Throughout this document, values are a machine-learned model's estimates of what the named functional would produce, not calculations or measurements. Some random noise has been added.

Going by surrogate DFT (r2SCAN), the interfacial segregation energy (energy at the preferred interface site, taking the semiconductor interior as zero) for one P atom in place of a host Si atom at the interface of RuO2 (rutile type) on SiGe(110) (remark: an idealized interface) should be -1.0 eV.
Within surrogate DFT (r2SCAN), the solute segregation energy (energy with the dopant at its preferred interface site less that with it in the semiconductor) for the W5Si3/Si(111) heterointerface hosting the B-on-Si substitution (remark: an idealized interface) comes to -1.0 eV.
The predicted interface segregation energy for B on the Si sublattice at the junction of Li and SiGe(001) (remark: an idealized interface), using surrogate DFT (r2SCAN), is -0.8 eV.
For the dopant segregation energy (best interface site relative to the semiconductor interior, negative if the interface is preferred) for the Al_i defect at the boundary between Si(001) and a film of Ca (remark: an idealized interface), the surrogate DFT (r2SCAN) value is -2.7 eV.
Surrogate DFT (r2SCAN) segregation energy (negative when the best interface site is more stable than a site inside the semiconductor) for a-SiO2 on Si(001) with one B atom in place of a host Si atom at the interface (remark: an idealized interface; a learned potential made the glass): about -0.5 eV.
The predicted dopant segregation energy (positive if the dopant prefers the semiconductor interior to every interface site) for an interface between YSe (relaxed from COD 1538958) and Si(001) containing the Mn interstitial (remark: an idealized interface), using surrogate DFT (r2SCAN), is -1.3 eV.
Method: surrogate DFT (r2SCAN); property: bulk-to-interface transfer energy (dopant energy at the best interface site minus that in the semiconductor); structure: the Pt3In/Si(110) heterointerface hosting a single F interstitial (remark: an idealized interface); value: about -1.0 eV.
Surrogate DFT (r2SCAN) puts the bulk-to-interface transfer energy (dopant energy at the best interface site minus that in the semiconductor) for an interstitial Al atom at the Si(111) face beneath a layer of Sb (arsenic type) (remark: an idealized interface) at -2.4 eV.
